Compound, Method, GB segregation free energy [eV]
Bi-doped Pt at 850 K, ML-r2SCAN, -0.66